Estimated by a model fitted to DFT

compound  system  method  rate-limiting migration barrier [eV]
W  Be_W–V_W pair, bcc  estimated r2SCAN  1.75